Estimated by a model fitted to DFT

When Pnma LaScO3(001) on P31c Ge3N4(10-10) is calculated with ML-predicted r2SCAN+rVV10, the work per unit area to separate the interface into two free surfaces is 2.3 J/m2.
We ran ML-predicted r2SCAN+rVV10 on P6/mmm LaCu2(0001) on Pm-3m TiIr3(111) and found that its work per unit area to separate the interface into two free surfaces is 3.6 J/m2.
When a ZrMo<sub>2</sub> (111) (Fd-3m)/AlP (110) (F-43m) junction is calculated with ML-predicted r2SCAN+rVV10 (remark: this method failed a lab check: work of separation), the work per unit area to separate the interface into two free surfaces is 3.1 J/m2.
When NiAl (110)/tetragonal zirconia-structured HfO<sub>2</sub> (101) is calculated with ML-predicted r2SCAN+rVV10 (remark: this method failed a lab check: a work of adhesion's change between two substrates), the reversible work per unit area to separate the interface into two free surfaces is 0.9 J/m2.
When Fm-3m AgBr(110) on Fd-3m Ca2Ta2O7(110) is calculated with ML-predicted r2SCAN+rVV10, the work per unit area to separate the interface into two free surfaces is 0.4 J/m2.
When an YSi<sub>2</sub> (001) (I4<sub>1</sub>/amd)/XeF<sub>2</sub> (101) (I4/mmm) junction is calculated with ML-predicted r2SCAN+rVV10 (remark: this method failed a lab check: work of separation), the work per unit area to separate the interface into two free surfaces is 2.8 J/m2.
We ran ML-predicted r2SCAN+rVV10 on V (110)/WB (110) (remark: this method has passed no lab check, and failed one on pairs that react) and found that its reversible work per unit area to separate the interface into two free surfaces is 5.3 J/m2.
We ran ML-predicted r2SCAN+rVV10 on P-3m1 Nd2O2Se(0001) on Pnma LaYO3(110) and found that its work per unit area to separate the interface into two free surfaces is 1.2 J/m2.
We ran ML-predicted r2SCAN+rVV10 on P-4m2 HgCdTe2(112) [zincblende (110)] on F-43m HfPdSn(100) and found that its work per unit area to separate the interface into two free surfaces is 1.4 J/m2.
When a MnPd (101) (P4/mmm)/Lu (10-11) (P6<sub>3</sub>/mmc) junction is calculated with ML-predicted r2SCAN+rVV10, the work per unit area to separate the interface into two free surfaces is 3.4 J/m2.
We ran ML-predicted r2SCAN+rVV10 on Pm-3m Ti3InN(100) on R3m GeTe(11-20) (remark: this method failed a lab check: work of separation) and found that its work per unit area to separate the interface into two free surfaces is 2.3 J/m2.
We ran ML-predicted r2SCAN+rVV10 on a NdMg<sub>2</sub> (110) (Fd-3m)/Cu<sub>2</sub>ZnGeSe<sub>4</sub> (101) (I-42m) junction (remark: this method failed a lab check: work of separation) and found that its work per unit area to separate the interface into two free surfaces is 2.3 J/m2.